compound  space group  system  functional  result
C₄H₂P₂OF₄  P-42₁m  -  ML-HSE06 hybrid DFT  predicted band gap 5.04 eV
amorphous As84Mg13Y3 oxide  -  -  an ML model of a learned potential  density 3.54 g/cm³
Ca2AlSnP  P21/m  -  ML-r2SCAN+rVV10  electron effective mass 0.40 electron masses
Pt₈Cu₂Sn  R3m  (11-20)-oriented surface  ML-DFT (PBEsol)  work function 5.25 eV